| crystal | symmetry | system | functional | remark | result |
|---|---|---|---|---|---|
| NiCoNa3H8 | Pm-3m, #221 | - | ML-r2SCAN+U and HSE06 | - | electronic part of the relative permittivity (εel) 3.89 |
| Ca2NCl | P63/mmc, #194 | - | ML-r2SCAN meta-GGA | - | shear modulus of elasticity 41.0 GPa |
| Mo3Ga(110)/BaZnOS(010) | - | - | ML-r2SCAN+rVV10 | this method failed a lab check | work of separation 1.69 J m⁻² |
| amorphous Si80Y20 oxynitride with 90% N | - | - | ML-r2SCAN+rVV10 | a learned potential made the glass | density 3.54 g/cm^3 |
| PbHf0.25Sn0.75O3–KTa0.25Nb0.75O3 heterointerface grown on AgSbO3(001) | - | - | an ML model of a dielectric-dependent hybrid with spin–orbit coupling | this method failed a lab check | Ec(KTa0.25Nb0.75O3) - Ec(PbHf0.25Sn0.75O3) -1.06 eV |
| bcc Cr | - | dilute limit of Cu doping | ML-r2SCAN meta-GGA | - | enthalpy of dissolution of the solute from its elemental form 0.90 eV |
| Er5Si3 on Si(110), with segregated P | - | - | ML-r2SCAN with HSE06 band edges | this method failed a lab check; 4f levels left out | Ec − EF at the interface 0.33 eV |
| ZrNa2O3 | C2/c, #15 | (13-3) face | ML-r2SCAN meta-GGA | - | E_surf 0.80 J m⁻² |
| Re2W3Cr2Sc2 | I4mm, #107 | - | ML-r2SCAN+rVV10 | - | estimated VBM–CBM gap 0.00 eV |
| a-As17Se9Ta51Te23 | - | - | ML-r2SCAN+rVV10 | a learned potential made the glass | ΔE_form -0.29 eV per atom |
| Cu2ZnO3 | Pmmn | (100) surface, from the bulk band edges | ML-HSE06 hybrid DFT | - | IP 5.91 eV |
| a-Si0.65Ta0.2La0.15O2.025 | - | - | ML-r2SCAN meta-GGA | a learned potential made the glass | estimated electronic band gap taking tail states into account 4.11 eV |
| CuAl(001)/AlInAs2(112) [zincblende (110)] contact | - | - | ML-r2SCAN+rVV10 with HSE06 band edges | this method failed a lab check | Ec − EF at the interface 0.63 eV |
| MgF2(101)/Cd(0001) interface | - | - | ML-r2SCAN+rVV10 with HSE06 band edges | - | Ec − EF at the interface 2.63 eV |
| In0.3125Al0.6875As/Hg0.5625Zn0.4375S0.8125Te0.1875 on InP(001) | - | - | ML-HSE06 with spin–orbit coupling | this method failed a lab check | Ev(In0.3125Al0.6875As) - Ev(Hg0.5625Zn0.4375S0.8125Te0.1875) 0.23 eV |
| AlSb–AlAs0.5Sb0.5 heterointerface grown on InP(001) | - | - | ML-HSE06 with spin–orbit coupling | this method failed a lab check | Ev(AlSb) - Ev(AlAs0.5Sb0.5) 0.51 eV |
| interface between YNi3 and 4H-SiC(000-1) | - | - | ML-r2SCAN meta-GGA | - | interface energy E_int 1.05 J m⁻² |
| Nb2Ge | Pnma, #62 | - | ML-r2SCAN meta-GGA | - | estimated VBM–CBM gap 0.00 eV |
| GaIn2Tl3O6 | I-4, #82 | - | ML-r2SCAN meta-GGA | - | shear modulus of elasticity 16.4 GPa |
| a-Ge27Se11Te62 | - | - | ML-r2SCAN+D3 | a learned potential made the glass | energy of formation per atom 0.03 eV per atom |
| LaScO3(010)/Ni(001) interface | - | - | ML-r2SCAN+rVV10 with HSE06 band edges | - | Ec − EF at the interface 3.09 eV |
| W4NdNa5O16 | I41/a, #88 | - | ML-r2SCAN meta-GGA | - | E_f -2.52 eV per atom |
| Rh3Pd12Al | Im-3m | - | ML-r2SCAN meta-GGA | - | estimated VBM–CBM gap 0.00 eV |
| SrGeN | P4/nmm, #129 | - | ML-r2SCAN meta-GGA | - | incompressibility 72 GPa |
| YPd3 on AlSb(001) | - | - | ML-r2SCAN with HSE06 band edges | this method failed a lab check | Ec − EF at the interface 0.90 eV |
| NiSb2(101)/NaCl(100) contact | - | - | ML-r2SCAN+rVV10 with HSE06 band edges | this method failed a lab check | Ec − EF at the interface 3.59 eV |
| Ni3Lu on amorphous SiO2 | - | - | ML-r2SCAN meta-GGA | a learned potential made the glass | rigid work of separation 1.63 J m⁻² |
| β-Al1.25In0.25Ga0.5O3–β-Al0.5Ga1.5O3 heterointerface grown on β-AlGaO3(001) | - | - | an ML model of a dielectric-dependent hybrid with spin–orbit coupling | this method failed a lab check | Ec(β-Al0.5Ga1.5O3) - Ec(β-Al1.25In0.25Ga0.5O3) -0.23 eV |
| interface between Ni and Si(110) | - | - | ML-r2SCAN meta-GGA | - | interface energy E_int -1.51 J m⁻² |
| ordered In0.5Al0.5P | Pna21, #33 | Si substitutional on P | an ML model of the study of a defect (r2SCAN+rVV10, against HSE06's band edges, with one trapped carrier's self-interaction removed) | further charges may be stable | defect formation energy at mid-gap under the most favorable growth conditions 1.24 eV |
| Si0.4375Ge0.5625/In0.5Al0.5P on Si0.625Ge0.375(110) | - | - | ML-HSE06 with spin–orbit coupling | this method failed a lab check | Ev(Si0.4375Ge0.5625) - Ev(In0.5Al0.5P) 0.85 eV |
| a-Ta0.65Sr0.35O1.975 | - | - | ML-r2SCAN+rVV10 | a learned potential made the glass | Young's modulus E 72 GPa |